Machine-learning estimates for real and hypothetical materials

| Compound | Space group | Functional | Energy of formation [eV per atom] |
|---|---|---|---|
| AsRb₂ScSe₄ | R-3m | ML-vdW-DF3-opt2 | -1.11 |
| diselenium pentoxide (Se₂O₅) | P2₁/c | ML-r²SCAN | -0.51 |